Machine-learning estimates for real and hypothetical materials:

AuPO₄ (I4̄) / ML-HSE06 / predicted Eg 3.39 eV